{"compound": "melt-quenched amorphous Si–Sc–O (28.8 at.% Si, 5.5 at.% Sc and 65.8 at.% O)", "method": "ML-r2SCAN", "remark": "a learned potential made the glass", "formation energy per atom [eV per atom]": -3.0}
{"compound": "Cd2Sc2O5", "space_group": "Ima2", "method": "ML-HSE06", "estimated band-gap energy [eV]": 2.8}
{"compound": "monoclinic Co3O16P3Sr3", "space_group": "Cc, #9", "method": "ML-r2SCAN+U", "electron effective mass m* [m_e]": 13}
{"compound": "melt-quenched amorphous In–Al–Zn–Ga–O (30.9 at.% In, 5.3 at.% Al, 3.3 at.% Zn, 1.2 at.% Ga and 59.3 at.% O)", "method": "ML-r2SCAN+rVV10", "remark": "a learned potential made the glass", "Young's modulus of elasticity [GPa]": 110}